Properties predicted by machine learning for real and hypothetical materials (not first-principles results):

We ran ML-DFT-r2SCAN on Zr6Mn6HgSi3BP (P3) and found that its heat of formation is -0.6 eV/atom.